Crystal; Space group; Method; Predicted band-gap energy [eV]
CaTaVGe3; P4/n; ML-r2SCAN; 0.00
AuAsS; P4/nmm; ML-r2SCAN; 0.00